None of the values below was calculated or measured; each is a machine-learned estimate of what the named method would yield. Some random noise has been added.

According to surrogate r2SCAN, the segregation energy for one S atom in an interstitial position where VSi2 meets Ge(001) (remark: an idealized interface) equals -2.85 eV.
Our surrogate r2SCAN estimate of the segregation energy for Sb substituting for Si at the interface that SiGe(110) forms with ZrSi2 (remark: an idealized interface) is -1.5 eV.
Density functional theory with surrogate r2SCAN puts the dopant segregation energy (positive if the dopant prefers the semiconductor interior to every interface site) for a single vanadium interstitial at the interface that Si(001) forms with VGe2 (remark: an idealized interface) at -2.44 eV.
Entry for Pt3In on Si(110) with C on the Si sublattice at the interface (remark: an idealized interface): surrogate r2SCAN segregation energy per dopant atom = about -1.7 eV.
Modelling In substituting for Ge placed at the ZrSi-on-Ge(001) interface (remark: an idealized interface) with surrogate r2SCAN, one finds that the interfacial dopant segregation energy is about -1.0 eV.
Using surrogate r2SCAN, we find that the segregation energy (energy change on moving the dopant from inside the semiconductor to its most stable interface site) for a substitutional Sn atom at the buried interface of PdCu3-covered Si(111) (remark: an idealized interface) is about -0.7 eV.
The table lists the surrogate r2SCAN dopant segregation energy (best interface site relative to the semiconductor interior, negative if the interface is preferred) for B at a site normally held by Si at the plane of contact between Zr5Ge3 and Si(001) (remark: an idealized interface) as -0.77 eV.
Next is a single B atom replacing Si sitting between the ZrSi2 (C49) film and the SiGe(110) surface (remark: an idealized interface), where surrogate r2SCAN puts the dopant segregation energy (positive if the dopant prefers the semiconductor interior to every interface site) at -1.1 eV.
For a system consisting of the Ni_i defect at the buried interface of amorphous ScTaO4-covered SiGe(001) (remark: an idealized interface; a learned potential made the glass), the surrogate r2SCAN bulk-to-interface transfer energy (dopant energy at the best interface site minus that in the semiconductor) is 0.0 eV.
We consider the C49-TiSi2/SiGe(110) interface with an interstitial Pt atom (remark: an idealized interface), for which the surrogate r2SCAN segregation energy per dopant atom is -2.5 eV.
Based on surrogate r2SCAN, the interfacial dopant segregation energy for a single Ta interstitial at the interface of Si(001) with an overlayer of V3Ge (remark: an idealized interface) is estimated at -3.3 eV.
The segregation energy (dopant energy at the best interface site minus that inside the semiconductor) for interstitial Fe in the interfacial region of CrGe (FeSi type)/Si(111) (remark: an idealized interface), according to surrogate r2SCAN, is -2.2 eV.
